# Surrogate-model predictions for possibly hypothetical materials (not first-principles results)

ML-r²SCAN+rVV10 run on P-4m2 InGaAs2(112) [zincblende (110)] on C2/m Ni3Sn4(001) (remark: this method failed a lab check) finished: work per unit area to separate the interface into two free surfaces = 1.22 J/m^2
ML-r²SCAN run on Ga2CuCo2 in No. 15 finished: estimated VBM–CBM gap = 0.00 eV
ML-r²SCAN+rVV10 run on amorphous Al36Si17Se47 (remark: a learned potential made the glass) finished: energy of formation = -0.64 eV atom⁻¹
ML-r²SCAN+rVV10 run on Tl6Ta3Pu3SiSe15 in No. 15 finished: elastic shear modulus = 15.1 GPa
ML-r²SCAN run on Ni2AcSmO5 in No. 9 finished: low-frequency dielectric constant = 24.1
ML-r²SCAN run on Ta2Se in No. 162 finished: electron-phonon resistivity at 300 K = 135 micro-ohm cm
ML-r²SCAN+rVV10 run on amorphous (Ta2O5)0.639(WO3)0.361 (remark: a learned potential made the glass) finished: Young modulus = 73 GPa
ML-HSE06 + SOC run on AlAs0.6875Sb0.3125/Al0.25Ga0.75As0.75Sb0.25 heterojunction on InP(110) (remark: this method failed a lab check) finished: valence band offset ΔE_v (positive if lower in Al0.25Ga0.75As0.75Sb0.25) = -0.32 eV